Estimates for ideal, clean interfaces

Task: estimate the ML-r²SCAN+rVV10 result for Ti9Se2 (010) [Pbam] deposited on Sr3SiO (100) [Pnma] (remark: this method failed a lab check: work of separation).
Answer: interfacial work of separation 1.52 J m⁻²

Task: estimate the ML-r²SCAN+rVV10 result for Bi2Al4O9 (001) [Pbam] deposited on CaTiO3 (100) [Pnma].
Answer: interfacial work of separation 0.38 J m⁻²

Task: estimate the ML-r²SCAN+rVV10 result for P63/mmc Zr2InN(0001) on Fm-3m Ca(100).
Answer: interfacial work of separation 1.8 J m⁻²

Q: What does ML-r²SCAN+rVV10 give for Pnma NiGe(001) on I41/a SrWO4(112) (remark: this method failed a lab check: work of separation)?
A: The interfacial work of separation is 0.58 J m⁻².

Task: estimate the ML-r²SCAN+rVV10 result for the Zr (0001)/MgTiO3 (10−14) interface (remark: this method failed a lab check: a work of adhesion's change between two substrates).
Answer: interfacial work of separation 2.06 J m⁻²

Q: What does ML-r²SCAN+rVV10 give for Pm-3m ScAl3(100) on Fm-3m K2Te(111) (remark: this method failed a lab check: work of separation)?
A: The interfacial work of separation is 0.3 J m⁻².

Q: What does ML-r²SCAN+rVV10 give for TiB2 (0001) [P6/mmm] deposited on KF (100) [Fm-3m] (remark: this method failed a lab check: work of separation)?
A: The interfacial work of separation is 0.49 J m⁻².

Task: estimate the ML-r²SCAN+rVV10 result for I4/mcm Ta2Ni(101) on I-42d CuPN2(110) (remark: this method failed a lab check: work of separation).
Answer: interfacial work of separation 4.47 J m⁻²